Machine-learning estimates, not calculations

Formula & Theory & Remark & Work of separation [J/m²] \\
\hline
AgLaOS(001) [P4/nmm] covered by PtGe₂(101) [Pnnm] & ML-estimated r²SCAN+rVV10 & this method failed a lab check: work of separation & 1.5 \\